| Formula | Space group | System | Method | Remark | Result |
|---|---|---|---|---|---|
| tetragonal Ni₅InAs | P4/mmm | - | ML-DFT-r2SCAN | - | interband ε2 (1.25 eV) 50.2 |
| tetragonal LaZn₂AuSi | P4/nmm | - | ML-DFT-r2SCAN | - | daylight through a 10 nm film 22.8 % |
| monoclinic HfMg₃ZnC₂O₁₀ | P2 | at a temperature of 300 K | ML-DFT-r2SCAN | - | heat capacity weighted anharmonic linewidth percent of frequency 2.61 |
| hexagonal Zr₃CoIr₃Sb₂ | P-62m | - | ML-DFT-r2SCAN | - | reflectance (450 nm) 50.5 % |
| monoclinic Fe₂P₃O₁₀Cl | Pc | - | ML-r²SCAN shifted to the HSE06 gap | - | birefringence at 589 nm 0.063 |
| V₂C(111) (ζ-Fe2N structure)/Ni(111) interface | - | - | ML-r²SCAN+rVV10 | this method failed a lab check | contact angle 51 degrees |
| tetragonal K₆Ag₉Sb₅Te₁₂S₈ | I-42m | - | ML-DFT-r2SCAN | - | hole polaron mass 0.87 m_e |
| hexagonal Sc₃TiNb₂Ag₂ | P-6m2 | - | ML-DFT-r2SCAN | - | colour CIELAB (L*) 81.3 |
| tetragonal SnMoO₄ | I4₁/amd | - | ML-r²SCAN+U | - | distance to the next valence band of its spin 0.306 eV |
| orthorhombic In₅Pt₆Cu | Immm | - | ML-DFT-r2SCAN | - | predicted band gap with spin-orbit coupling 0.00 eV |
| rhombohedral MgZnO₃ | R-3 | - | ML-r²SCAN+U shifted to the HSE06 gap | - | direct absorption at 589 nm 0.0 per μm |
| tetragonal Y₄FeIn₃ | P4/mmm | - | ML-DFT-r2SCAN | - | elastic constant (C11) 85 GPa |